At the ML-r2SCAN level, orthorhombic Nb$_{24}$Cr$_2$Pb$_3$O$_{21}$ (space group Ibca, #73) shows a bulk modulus of 194 GPa.
At the ML-r²SCAN+rVV10 level, cubic Pu$_4$O$_7$ (space group Fd$\bar{3}$m, #227) shows a shear modulus of 65 GPa.
At the ML model of the study of a defect (r²SCAN, against HSE06's band edges, with one trapped carrier's self-interaction removed) level, an As-on-Si substitution (AsSi) in tetragonal silicon disulfide (space group I$\bar{4}$2d, #122) (remark: further charges may be stable) shows a defect's formation energy in mid-gap, under the growth that favours it of 1.19 eV.
At the ML-HSE06 level, Cu vacancy in Cu2Ga2Se3S (space group C2) (remark: further charges may be stable) shows a transition level above valence band (0/-1) of 0.04 eV.
According to ML-r2SCAN, tetragonal CsTmS$_2$ (space group P4$_2$/mcm, #132) has a hole mass of 0.93 m_e.
At the ML-r2SCAN level, orthorhombic Mn$_6$Al$_3$FeSi$_2$Ru$_4$ (space group Pmma, #51) shows a bulk modulus of 157 GPa.
According to ML-r²SCAN+rVV10 with HSE06 band edges, Fm-3m PrH2(111) on P-43m Cu3VS4(110) (remark: this method failed a lab check; 4f levels left out) has an electron barrier of 0.44 eV.
At the ML-HSE06 with spin–orbit coupling level, Zn0.25Mg0.75Se0.75Te0.25/In0.375Al0.625Sb on Al0.5Ga0.5Sb(001) (remark: this method failed a lab check) shows a hole barrier from the first layer into the second of -1.59 eV.
According to ML-r2SCAN, rhombohedral Mg$_2$AlSi$_{12}$Se$_3$ (space group R$\bar{3}$m, #166) has an energy of formation of -0.31 eV/atom.
According to ML-r2SCAN, LaW6As4 (space group R-3) has a bulk modulus of 166 GPa.
At the ML-r2SCAN level, glassy gallium-germanium-tellurium (9 at.% Ga, 40 at.% Ge and 51 at.% Te) (remark: a learned potential made the glass) shows a static dielectric constant of 26.5.
At the ML-HSE06 with spin–orbit coupling level, the InP$_{0.5625}$As$_{0.4375}$–In$_{0.5625}$Ga$_{0.4375}$As$_{0.5625}$P$_{0.4375}$ heterointerface (substrate: InP(001)) (remark: this method failed a lab check) shows an electron barrier from the first layer into the second of 0.09 eV.
According to ML-r²SCAN+D3, amorphous Si24Te76 (remark: a learned potential made the glass) has a predicted gap without tail states of 1.23 eV.
At the ML-r²SCAN+rVV10 with HSE06 band edges level, P on Ge's site in GeSeS (space group P21/c) (remark: further charges may be stable) shows a transition level above valence band (+1/0) of 1.63 eV.
According to ML-r²SCAN with HSE06's shift, glassy Si-Al-Ge-O (cation ratio Si:Al:Ge = 47:43:10) (remark: a learned potential made the glass; this method failed a lab check) has a predicted Tauc gap of 5.51 eV.
According to ML-r²SCAN+rVV10 with HSE06 band edges, K(110) on HfSiO4(101) (zircon structure) has an electron barrier of 2.32 eV.